# Approximate values from a learned model for possibly hypothetical materials (not first-principles results)

[ML-r²SCAN] PMoN2 in P-6m2, neutral N vacancy, N-rich: energy of formation = 0.93 eV
[ML-HSE] perovskite BiO₃Rh(100) slab, from the bulk band edges: IP = 5.58 eV
[ML-r²SCAN] rhombohedral La₃Rh₈Sr in R3m: bulk modulus B_0 = 138 GPa
[ML-r²SCAN] tetragonal B₄Ir₄Tm in P4₂/n: Drude plasma frequency = 2.49 eV
[ML-HSE06 with spin-orbit coupling where it matters, averaged at 300 K, over all directions] tetragonal Ba₂S₄Ti in I4/mmm: direction-averaged hole mass from HSE06 = 0.81 m_0
[ML-r²SCAN] tetragonal BaGaRh(001) slab in P4/nmm: workfunction = 2.16 eV
[ML-r2SCAN+rVV10 with HSE06 band edges] Pd(001) on WO3(001) (monoclinic tungsten trioxide structure): n-type SBH = 0.33 eV
[an ML model of a learned potential] melt-quenched amorphous Si₀.₄₆La₀.₃₃Al₀.₂₁O₁.₂₅₈N₀.₃₁₅: density = 4.14 g/cc